* Pd(111) coating on rutile-type GeO2(110): ML-r2SCAN+rVV10 with HSE06 band edges electron barrier 0.92 eV
* Al(111) coating on SrHfO3(001): ML-r2SCAN+rVV10 with HSE06 band edges electron barrier 1.36 eV